Compound & Symmetry & Functional & Shear modulus [GPa] \\
\hline
LiMg$_2$B$_2$C$_2$N$_3$ & P2$_1$/c & ML-r2SCAN & 47 \\
Sc$_3$ZnO & Pm$\bar{3}$m & ML-r2SCAN+rVV10 & 84 \\
Mg2Ir2Ga & Immm & ML-PBEsol & 49 \\
BaMg$_6$Si$_2$As$_2$ & R$\bar{3}$m & ML-r2SCAN+rVV10 & 38 \\
Y2CuTi3O10 & Pbam & ML-r2SCAN & 85 \\
Y$_3$ZrH$_8$ & Pm$\bar{3}$m & ML-PBEsol & 59 \\
Ba3ReOsGa2 & I4mm & ML-r2SCAN & 14 \\
TiCo2Si2 & I4/mmm & ML-r2SCAN & 108 \\